A fitted model's guesses for real and hypothetical materials (not simulated directly):

## tetragonal Mo7Re4Ba6Rb4O43 (I4_1/a)
ML-r2SCAN, quasi-harmonic to first order results
mean linear thermal expansion at 300 K by r2SCAN: 15.3 10⁻⁶/K

## tetragonal In2SiS (I-42d)
ML-r2SCAN, quasi-harmonic to first order results
mean linear thermal expansion at 300 K by r2SCAN: 6.5 10⁻⁶/K

## Zr7SiGe4 (Pmmn)
ML-r2SCAN meta-GGA results
mean linear thermal expansion at 300 K: 8.3 ppm/K

## orthorhombic Cd3Ti2NaH (Ama2)
ML-r2SCAN meta-GGA results
mean linear thermal expansion at 300 K: 18.0 ppm/K

## triclinic V2Ca2O7 (P-1)
ML-r2SCAN meta-GGA results
mean linear thermal expansion at 300 K: 11.3 ppm/K

## orthorhombic SnTbTe (Cmcm)
ML-r2SCAN+rVV10, quasi-harmonic to first order results
mean linear thermal expansion at 300 K by r2SCAN: 13.0 10⁻⁶/K

## rhombohedral RhFe3Sc2 (R-3m)
ML-r2SCAN, quasi-harmonic to first order results
mean linear thermal expansion at 300 K by r2SCAN: 9.2 10⁻⁶/K

## rhombohedral PbZnO6H6 (R-3)
ML-r2SCAN, quasi-harmonic to first order results
mean linear thermal expansion at 300 K by r2SCAN: 17.0 10⁻⁶/K

## Mg3NiO4 (R-3)
ML-r2SCAN+U results
mean linear thermal expansion at 300 K: 10.2 ppm/K

## trigonal Cu4Sc15PS12 (P31m)
ML-r2SCAN meta-GGA results
mean linear thermal expansion at 300 K: 12.3 ppm/K

## Nb3Cu4Ag2 (I4/mmm)
ML-r2SCAN meta-GGA results
mean linear thermal expansion at 300 K: 12.3 ppm/K

## monoclinic InSr2Si (P2_1/m)
ML-r2SCAN, quasi-harmonic to first order results
mean linear thermal expansion at 300 K by r2SCAN: 15.0 10⁻⁶/K

## rhombohedral CsB2Re12 (R-3m)
ML-r2SCAN, quasi-harmonic to first order results
mean linear thermal expansion at 300 K by r2SCAN: 5.7 10⁻⁶/K

## cubic La3HC (Pm-3m)
ML-r2SCAN, quasi-harmonic to first order results
mean linear thermal expansion at 300 K by r2SCAN: 9.3 10⁻⁶/K

## monoclinic TiGeSi (C2/c)
ML-r2SCAN meta-GGA results
mean linear thermal expansion at 300 K: 11.5 ppm/K

## monoclinic CaAsP (C2)
ML-r2SCAN, quasi-harmonic to first order results
mean linear thermal expansion at 300 K by r2SCAN: 13.7 10⁻⁶/K

## tetragonal CuCa4B6P4 (I-42m)
ML-r2SCAN, quasi-harmonic to first order results
mean linear thermal expansion at 300 K by r2SCAN: 9.6 10⁻⁶/K

## hexagonal CoYTeO6 (P6_322)
ML-r2SCAN, quasi-harmonic to first order results
mean linear thermal expansion at 300 K by r2SCAN: 4.6 10⁻⁶/K

## orthorhombic Ga2Ta2Hf (F222)
ML-r2SCAN, quasi-harmonic to first order results
mean linear thermal expansion at 300 K by r2SCAN: 7.3 10⁻⁶/K

## rhombohedral Rh2FeSc3Zr2 (R3m)
ML-r2SCAN, quasi-harmonic to first order results
mean linear thermal expansion at 300 K by r2SCAN: 9.3 10⁻⁶/K

## orthorhombic Sn3NiCa (Cmmm)
ML-r2SCAN, quasi-harmonic to first order results
mean linear thermal expansion at 300 K by r2SCAN: 14.8 10⁻⁶/K

## trigonal Mn3Y9N2 (P-3m1)
ML-r2SCAN meta-GGA results
mean linear thermal expansion at 300 K: 10.8 ppm/K

## tetragonal AlGaBeCN4 (I-4)
ML-r2SCAN, quasi-harmonic to first order results
mean linear thermal expansion at 300 K by r2SCAN: 3.5 10⁻⁶/K

## La2TlCN4 (R-3m)
ML-r2SCAN+rVV10, quasi-harmonic to first order results
mean linear thermal expansion at 300 K by r2SCAN: 12.1 10⁻⁶/K